Predictions of a model fitted to DFT for real and hypothetical materials (not simulated directly).

At the ML-DFT (r2SCAN) level, Na$_{3}$YBi$_{2}$S$_{6}$ (C2/m) (remark: without LO-TO splitting) shows a highest zone-center phonon of 273 cm-1. According to ML-DFT (r2SCAN), Sr$_{6}$Nb$_{36}$Ge$_{3}$BSb$_{2}$ (Fm$\bar{3}$) has an estimated band gap of 0.00 eV. According to ML-DFT (r2SCAN), a Nb$_{3}$Ta/SiO$_{2}$ gate stack (remark: a learned potential made the glass) has a unrelaxed work of separation of 2.42 J/m². According to ML-r2SCAN+rVV10, amorphous Co68La32 oxide (remark: a learned potential made the glass) has a formation energy of -2.40 eV/atom. At the ML-DFT (r2SCAN) level, Li$_{3}$Al$_{5}$O$_{8}$(OH)$_{2}$ (P4$_{1}$2$_{1}$2) shows an electron effective mass of 0.51 m_e. At the ML-r2SCAN with HSE06 band edges level, Cl on Se's site in K2MgSiSe3S (P-1) (remark: further charges may be stable) shows a transition level above valence band (0/-1) of 2.55 eV. At the ML model of a learned potential level, a-Si$_{26.4}$Y$_{4.5}$Al$_{3.8}$O$_{65.3}$ shows a density of 2.59 g/cm³. At the ML-r2SCAN+rVV10 level, a bilayer of Pt$_{2}$HgTe$_{3}$ (remark: this method failed a lab check) shows a work of separation of 0.558 J/m².